Neural-network predictions

Ta2MoSe5 (P321) by ML-DFT (r2SCAN) => estimated VBM–CBM gap 0.00 eV
KH2PO3S (Cm), Sm atom occupying a K lattice site (Sm_K) by ML-hybrid DFT (HSE06) (remark: further charges may be stable; 4f levels left out) => (1+/0) thermodynamic transition level above the valence band edge 4.37 eV
Sr6In5 (Immm), Sr/In site exchange, charge: 0 by ML-DFT (r2SCAN) => defect formation energy E_form of a closely spaced antisite pair 1.28 eV
Mg3CrV16O36 (P1) by ML-r2SCAN+U => bulk modulus K 96 GPa
Ba4Pb2Zn4B14O31 (P1) by ML-DFT (r2SCAN) => conduction-band effective mass 1.55 m_e
(10-11) Nb3C surface (P63/mmc) by ML-DFT (r2SCAN) => surface energy per unit area 2.53 J m⁻²
Mo(110) in contact with BeAl2O4(101) by ML-r2SCAN+rVV10 with HSE06 band edges => n-type barrier height 4.16 eV
crystalline TiHfC2 gate electrode on ZrO2, with 7 interfacial O atoms per nm² by ML-DFT (r2SCAN) (remark: a learned potential made the glass; this method failed a lab check) => effective workfunction Φ_eff 3.64 eV
non-crystalline As23Sb54Te23 by ML-r2SCAN+rVV10 (remark: a learned potential made the glass) => mass density ρm 5.94 g/cm3
monolayer SnO on Au(110) by ML-r2SCAN+rVV10 => work per unit area to rigidly separate the interface 1.25 J m⁻²
(100) Zr3Ir surface (Pm-3n) by ML-DFT (r2SCAN) => surface energy per unit area 1.79 J m⁻²
(112) Pd4Au4Sn surface (I4/mmm) by ML-BEEF-vdW, on RPBE's structures => adsorption energy ΔE_O calculated with the BEEF-vdW functional 1.72 eV
Rb3Tl2I9 (C2221) by ML-hybrid DFT (HSE06) => estimated VBM–CBM gap 1.35 eV
MnSi2NbO8 (Cmmm) by ML-r2SCAN+U => conduction-band effective mass 2.11 m_e
bcc Ta(110) on top of hexagonal AlN(0001)A, lattice match 2 by ML-r2SCAN+rVV10 with HSE06 band edges (remark: this method failed a lab check) => n-type barrier height 2.63 eV
RbY18Au38 (P42/m) by ML-DFT (r2SCAN) => bulk modulus K 95 GPa